These calculated values have been blurred a little, so none is exact.

In the approximate HSE06 hybrid DFT description of an O monovacancy paired with an Y dopant on a Zr site (VO–YZr) in ordered Hf0.5Zr0.5O2 (Pc, compositionally ordered alloy), the (+/0) donor level below the conduction band is about 1.6 eV.
Checked the approximate HSE06 hybrid DFT (2+/0) transition level below the conduction band for Sb on Si's site next to interstitial H in diamond cubic Si (Fd-3m) and got about 0.84 eV.
Q: What is the approximate HSE06 hybrid DFT (2−/4−) transition level below the conduction band for an O self-interstitial paired with an O self-interstitial (O_i–O_i) in monoclinic zirconium dioxide (P21/c)? A: 1.76 eV.
For reference, the approximate PBE0 (0/−) acceptor level below the conduction band for a Sc dopant on a Mg site paired with a Li dopant on a Mg site (ScMg–LiMg) in periclase (magnesium oxide) (remark: at or just beyond a band edge in HSE06) is about 0.34 eV.
Within approximate HSE06 hybrid DFT, the (0/−) acceptor level below the conduction band for an O monovacancy paired with a F dopant on an O site (VO–FO) in monoclinic zirconium dioxide (P21/c) comes to 0.47 eV.
The table lists the approximate HSE06 hybrid DFT (−/2−) double acceptor level below the conduction band for a silicon–nitrogen divacancy (VSi–VN) in sinoite (disilicon dinitride oxide) (remark: v_N–v_Si(-1) can rearrange into a lower defect; v_N–v_Si(-2) can rearrange into a lower defect; v_N–v_Si can rearrange into a lower defect) as 3.3 eV.
Approximate HSE06 hybrid DFT predicts the (−/2−) double acceptor level below the conduction band for a Mg dopant on a Si site paired with a Mg dopant on a Si site (MgSi–MgSi) in α-quartz silica (P3221) (remark: Mg_Si–Mg_Si can rearrange into a lower defect) to be about 4.12 eV.
What does approximate HSE06 hybrid DFT give for the (−/3−) transition level below the conduction band of a Sr dopant on a Zr site paired with a La dopant on a Zr site (SrZr–LaZr) in monoclinic zirconium dioxide (remark: the host may rearrange around La_Zr–Sr_Zr(-1))? about 3.6 eV.
Next is an In dopant on a Zn site paired with an Al dopant on a Zn site (InZn–AlZn) in zincblende zinc selenide, where approximate HSE06 hybrid DFT puts the (2+/0) transition level below the conduction band at about 0.37 eV.
The table lists the approximate HSE06 hybrid DFT (−/2−) double acceptor level below the conduction band for an Al dopant on a Ge site paired with an Al dopant on a Ge site (AlGe–AlGe) in rutile germania (P42/mnm) as 2.5 eV.
